Rough figures, taken from calculations and perturbed at random.

Our approximate HSE estimate of the E_bind for neutral defects (energy released on pairing) for a complex of a silicon self-interstitial and substitutional germanium in diamond cubic Si (Fd-3m) is about 0.53 eV.
Approximate r²SCAN | a complex of a carbon dopant on an oxygen site and a carbon dopant on an oxygen site in cubic In₂O₃ (remark: C_O–C_O(+6) may not be converged; a level of C_O–C_O may be missing) | (+4/+6) defect level above the top of the valence band | about -0.89 eV
As for a complex of interstitial hydrogen and a strontium dopant on a hafnium site in HfZrO₄ (Pc, chemically ordered alloy), the metastable (-3/-2) defect level above the top of the valence band with approximate HSE comes out at 2.49 eV.
For Hf on Al's site next to O on N's site in wurtzite AlN (P63mc), approximate PBE0 gives the E_bind for Hf_Al (q = 0) + O_N (q = +1) ⇌ (Hf_Al–O_N) (q = +1) (energy released on pairing) as 0.58 eV.
We consider the Si-site P impurity in the amorphous overlayer of Ti₀.₅₀(Si,Ge)0.50/Si₀.₅Ge₀.₅ contact sample #15 (site #2, neighbors Ti ×1, Ge ×2, Si ×2), for which the approximate r2SCAN (VASP, relaxed, k points: 4) change in electron Schottky barrier height is -0.18 eV.
Estimated ΔE_c (film relative to the substrate) for a MgAl₂O₄ (100)/CaHI (001) junction (approximate r2SCAN+rVV10 with HSE06 band edges): 0.1 eV.
Q: What is the approximate r²SCAN E_bind for C_Si (q = -2) + S_O (q = 0) ⇌ (C_Si–S_O) (q = -2) (energy released on pairing) for a complex of a sulfur dopant on an oxygen site and a carbon dopant on a silicon site in low quartz (SiO₂) (remark: C_Si–S_O(-2) can rearrange into a lower defect; some electrons of C_Si–S_O(-2) may be the host's own; C_Si–S_O can rearrange into a lower defect; the host may rearrange around C_Si–S_O(-2); some electrons of C_Si(-2) may be the host's own; the host may rearrange around C_Si(-2))? A: 1.7 eV.
